formula  space group  method  remark  result
cubic Nb₄AlSiIr₂  #216  ML-DFT-r2SCAN  -  predicted energy gap 0.0 eV
amorphous yttrium-tin-selenium (35 at.% Y, 33 at.% Sn and 32 at.% Se)  -  ML-r2SCAN+rVV10  a learned potential made the glass  mass per unit volume 5.6 g/cm³
Ca3Zn4Ga2CuS  Pm-3m  ML-DFT-r2SCAN  -  bulk modulus 60 GPa
Al0.1875Ga0.8125N/Mg0.125Cd0.1875Zn0.6875O on Al0.1875Ga0.8125N(0001)  -  ML-HSE06 + SOC  this method failed a lab check  conduction band offset Ec(Mg₀.₁₂₅Cd₀.₁₈₇₅Zn₀.₆₈₇₅O) − Ec(Al₀.₁₈₇₅Ga₀.₈₁₂₅N) -0.9 eV